Within ML-r²SCAN+rVV10, the tetragonal Sr<sub>2</sub>TiO<sub>4</sub>(001)/tetragonal BaSrTi<sub>2</sub>O<sub>6</sub>(100) [perovskite (110)] interface (remark: this method failed a lab check) is found to have an ideal work of separation of 0.9 J m⁻².

Sc<sub>2</sub>Ga<sub>2</sub>Ir<sub>4</sub>B (#139) was studied in ML-r²SCAN, where its unscreened plasma frequency equals 4.0 eV.

PtSnMoO<sub>6</sub> (#102) was studied in ML-HSE, where its predicted band gap equals 1.5 eV.

Within ML-r²SCAN+rVV10 with HSE06 band edges, Sn(100) on top of matlockite-type LaOBr(001) is found to have an n-type barrier height of 1.5 eV.

the rhombohedral Ni<sub>3</sub>S<sub>2</sub>(01-12)/tetragonal HfO<sub>2</sub>(101) interface, fit 4 was studied in ML-r²SCAN+rVV10 (remark: this method failed a lab check), where its ideal work of separation equals 1.1 J m⁻².

the trigonal BeF<sub>2</sub>(10-11)/orthorhombic AlGaN<sub>2</sub>(100) [wurtzite (11-20)] heterojunction, fit 2 was studied in ML-r²SCAN+rVV10 with HSE06 band edges, where its valence-band offset (BeF<sub>2</sub> minus AlGaN<sub>2</sub>) equals -4.7 eV.

LuSeI (P3m1) was studied in ML-r²SCAN+rVV10, where its electron band mass equals 0.8 m_0.

Within ML-r²SCAN, Si<sub>17.7</sub>Sr<sub>13.7</sub>Ta<sub>5.5</sub>O<sub>63</sub> glass (remark: a learned potential made the glass) is found to have a predicted electronic band gap taking tail states into account of 4.2 eV.

Tl dissolved in Ta at 600 K was studied in ML-r²SCAN, where its ΔG<sub>seg</sub> (bulk → GB) equals -0.5 eV.

ScPaTe<sub>4</sub> (#12) (at 300 K) was studied in ML-r²SCAN+rVV10, where its isotopically pure κ<sub>ph</sub> equals 4 W/mK.

Within ML-r²SCAN, La<sub>6</sub>Pd<sub>7</sub>Se (#193) is found to have a ρ(300 K) of 96 micro-ohm cm.

Y0.5Bi0.5ScO3/Sr0.5Pb0.5TiO3 on SrTiO3(001) was studied in an ML model of a dielectric-dependent hybrid + SOC (remark: this method failed a lab check), where its conduction-band offset (Sr<sub>0.5</sub>Pb<sub>0.5</sub>TiO<sub>3</sub> minus Y<sub>0.5</sub>Bi<sub>0.5</sub>ScO<sub>3</sub>) equals -1.6 eV.